Machine-learning estimates for materials that may not exist (not simulated directly)

ML-DFT-r2SCAN gives amorphous SiO2/HfO2 with an oxide layer of 75% Pm and 25% Eu (remark: a learned potential made the glass; this method failed a lab check; the HfO2 is largely crystalline) a threshold voltage shift of -0.519 V. ML-DFT-r2SCAN gives LiVO3 (space group R3c) a high-frequency dielectric constant of 5.69. ML-r²SCAN+rVV10 predicts that a Zn(0001)/Sr-ended orthorhombic perovskite-structured SrZrO3(101) stack (remark: this method failed a lab check) has a separation work of 0.88 J/m2. ML-r²SCAN+rVV10 gives the (001) surface of Ba2CoSbO6 (space group C2/m) (from the bulk band edges) an ionization energy of 4.82 eV. ML-r²SCAN+rVV10 with HSE06 band edges predicts that cubic RbMnF3(100) deposited on cubic SiGe(110), lattice match 2 has a valence band offset of RbMnF3 with respect to SiGe of -1.94 eV. ML-DFT-r2SCAN gives trigonal Ca2PdH4 (space group P-3) a B0 of 51.4 GPa. ML-DFT-r2SCAN gives Cs2TeBrClF4 (space group P-1) a B0 of 10.6 GPa. ML-DFT-r2SCAN predicts that amorphous SiO2/HfO2 with an oxide layer of Ho, at 10.9×10¹⁴ cations/cm² (remark: a learned potential made the glass; this method failed a lab check; the HfO2 is largely crystalline) has a threshold voltage shift of -0.340 V. ML-DFT-r2SCAN gives monoclinic NiTiMoO6 (space group C2/c) an estimated bandgap of 1.80 eV. ML-DFT-r2SCAN gives Co48Fe21B18Sc13 metallic glass (remark: a learned potential made the glass; the modulus is about 15% above a fully relaxed glass's) a Young's modulus of 146 GPa. ML-DFT-r2SCAN predicts that the (001) surface of tetragonal BaY2Mg2C3 (space group P4/mmm) has a specific surface energy of 0.41 J/m2. ML-r²SCAN, quasi-harmonic to first order gives cubic YAg4In (space group F-43m) a r²SCAN orientation-averaged coefficient of linear thermal expansion at 300 K of 17.8 ×10⁻⁶ K⁻¹. an ML model of a dielectric-dependent hybrid+SOC gives SrZr0.75Sn0.25O3/SrTiO3 on PrScO3(001) (remark: this method failed a lab check) a conduction band offset of SrTiO3 with respect to SrZr0.75Sn0.25O3 of -2.07 eV. ML-DFT-HSE06 gives monoclinic BaSr3Nb3AsF28 (space group P2_1/m) an estimated bandgap of 6.26 eV. ML-DFT-r2SCAN gives the (01-12) surface of rhombohedral NbCo3 (space group R-3m) a specific surface energy of 2.56 J/m2. ML-DFT-HSE06 gives a F_O center in tetragonal indium monoxide (InO) (space group I4/mmm) (remark: further charges may be stable) a (1+/0) donor level above the valence band of 1.62 eV. ML-r²SCAN+rVV10 gives Ca3SbBO3 (space group P63/mmc) (at 300 K) a phonon thermal conductivity of the isotopically pure crystal of 2.98 W m⁻¹ K⁻¹. ML-DFT-r2SCAN gives YRh8 (space group P-4) a ΔEf of -0.19 eV per atom. an ML model of a learned potential predicts that amorphous Si56Mg37Ta7 oxide has a ρ of 2.97 g/cm³. ML-r²SCAN+rVV10 gives tetragonal AlInAs2(100) [zincblende (110)]/monoclinic NbSb2(20-1) (remark: this method failed a lab check) an ideal work of separation (W_sep) of 0.96 J/m2. ML-r²SCAN+rVV10 predicts that a Na(110)/δ-MoN-structured MoN(10−10) stack (remark: this method failed a lab check) has a separation work of 1.27 J/m2. ML-DFT-r2SCAN gives a-SiO2-MgO (molar ratio 90:10) (remark: a learned potential made the glass) an E_form of -2.91 eV per atom. ML-DFT-HSE06 gives rhombohedral LiMnAgPbCl6 (space group R3m) an estimated bandgap of 4.27 eV. ML-r²SCAN with hybrid band edges predicts that the a-Si0.8Y0.2O1.38N0.35/GaP insulator-semiconductor interface (remark: a learned potential made the glass; this method failed a lab check) has a conduction-edge offset (barrier for electrons) of 2.51 eV. ML-r²SCAN+rVV10 predicts that a-Al2O3-SiO2-MgO (molar ratio 38.9:36.1:25) (remark: a learned potential made the glass) has a Young's modulus of 118 GPa. ML-DFT-r2SCAN gives trigonal Nd3Ta3Rh3Se13 (space group P3m1) an electrical resistivity at 300 K of 235 uOhm cm. ML-DFT-r2SCAN gives cubic Tl4CaPu3O12 (space group Im-3m) (at 300 kelvin) a phonon thermal conductivity of the isotopically pure crystal of 1.54 W m⁻¹ K⁻¹. ML-DFT-HSE06 gives monoclinic BeMnO2 (space group P2_1) a ΔEf of -2.33 eV per atom. ML-r²SCAN with hybrid band edges predicts that amorphous Hf2Y2O7 on InAlAs2 (remark: a learned potential made the glass; this method failed a lab check) has a conduction-edge offset (barrier for electrons) of 1.87 eV. ML-DFT-r2SCAN predicts that amorphous Sr43Ga38Al19 oxide (remark: a learned potential made the glass) has an estimated Eg including tail states of 3.49 eV. ML-DFT-r2SCAN predicts that rhombohedral SiS2F12 (space group R-3) (remark: without LO-TO splitting) has a highest-frequency Γ mode without LO–TO splitting of 872 cm⁻¹. ML-evGW0 gives Zn3SrGa2Sb2O12 (space group P63mc) an estimated bandgap of 4.40 eV.